Estimates for ideal, clean interfaces

compound, functional, remark, work of separation W_sep [J m-2]
Ir (001) coating on Ti-terminated CaTiO3 (010), ML-r2SCAN+rVV10, this method failed a lab check: a work of adhesion's change between two substrates, 2.13
ScB2 (0001) (P6/mmm)/NbB2 (0001) (P6/mmm) interface, ML-r2SCAN+rVV10, -, 8.45
Hf(0001) on TiSi2(111) (C54 structure), ML-r2SCAN+rVV10, "this method has passed no lab check, and failed one on pairs that react", 3.56
Li2Se (110) (Fm-3m)/Sr2GeSe4 (010) (Ama2) interface, ML-r2SCAN+rVV10, -, 0.7
Li(110) on GeO2(110) (rutile structure), ML-r2SCAN+rVV10, this method failed a lab check: a work of adhesion's change between two substrates, 2.36
P63/mmc InGaO3(0001) on Fm-3m Tl2PtCl6(111), ML-r2SCAN+rVV10, -, 0.34
Pnma TlAgTe(100) on Fd-3m C(100), ML-r2SCAN+rVV10, -, 0.66
Pb (100) (Fm-3m)/AlAs (100) (F-43m) interface, ML-r2SCAN+rVV10, this method failed a lab check: work of separation, 0.91
Pd5B2 (100) (C2/c)/Ni (110) (Fm-3m) interface, ML-r2SCAN+rVV10, -, 3.85
Pa (110) (I4/mmm)/TaBO4 (100) (I4_1/amd) interface, ML-r2SCAN+rVV10, this method failed a lab check: work of separation, 2.66
Ti (0001) (P6_3/mmc)/Ir3Si (110) (I4/mcm) interface, ML-r2SCAN+rVV10, -, 7.03
AlF3 (01-12) (R-3c)/Ba3GeO (010) (Pnma) interface, ML-r2SCAN+rVV10, -, 1.05